Surrogate-model predictions for materials that may not exist (not first-principles results).

* Ca₃MgSb₂O₉ (P6₃/mmc, hexagonal), lithium dopant on a calcium site (LiCa): ML-r2SCAN with HSE06 band edges (remark: further charges may be stable) (0/-) charge transition level above the VBM 1.18 eV
* FrLiCdS2 (I-4m2): ML-r2SCAN+rVV10 predicted VBM–CBM gap 2.49 eV
* AgSb4O9 (P2/c): ML-r2SCAN, quasi-harmonic to first order r2SCAN-calculated average linear thermal expansivity at T = 300 K 6.6 ×10⁻⁶ K⁻¹
* a-WPbOx (W:Pb = 59:41): ML-r2SCAN+rVV10 (remark: a learned potential made the glass) formation energy relative to the pure elements -2.13 eV/atom
* iron tantalum oxide FeTaO₃ (C2/m, monoclinic), (11-1) face, from the bulk band edges: ML-r2SCAN meta-GGA ionization energy 4.71 eV
* Ca2Mg3Sc4 (C2): ML-r2SCAN, quasi-harmonic to first order r2SCAN-calculated average linear thermal expansivity at T = 300 K 14.9 ×10⁻⁶ K⁻¹
* intermetallic Lu₂Zn (I4/mcm, tetragonal), single Zn ↔ Lu site swap, charge: 0: ML-r2SCAN meta-GGA site-exchange energy for two neighboring atoms 2.26 eV
* yttrium chromium calcium nitride Y₂CrCaN (P4/mmm, tetragonal): ML-r2SCAN meta-GGA intraband plasma frequency 2.35 eV
* TiB (Fm-3m), neutral Ti vacancy, Ti-rich: ML-r2SCAN meta-GGA defect formation energy 4.65 eV
* LaRh3 on GaN(0001): ML-r2SCAN with HSE06 band edges (remark: this method failed a lab check) ΦBn 0.93 eV
* amorphous W54B46 oxide: ML-r2SCAN+rVV10 (remark: a learned potential made the glass) density 4.35 g/cm^3
* NiAl(110) on Pd2Si(11−21) (Fe2P structure): ML-r2SCAN+rVV10 (remark: this method failed a lab check) interfacial work of separation 2.98 J m⁻²
* ordered Hf₀.₅Zr₀.₅C (P4/mmm, tetragonal), carbon vacancy diffusion, path: the easiest: ML-r2SCAN on a learned potential's paths migration barrier 4.18 eV
* Zn2Sn2As3P (C2), Co on Sn's site: ML-r2SCAN+rVV10 with HSE06 band edges (remark: further charges may be stable) (0/-) charge transition level above the VBM 0.30 eV
* lanthanum indium fluoride LaInF₆ (Fm-3m, cubic): ML-r2SCAN meta-GGA hole eff. mass 3.8 m_e
* chromium platinum nitride Cr₃Pt₂N₂ (I4/mmm, tetragonal): ML-r2SCAN meta-GGA formation energy -0.43 eV/atom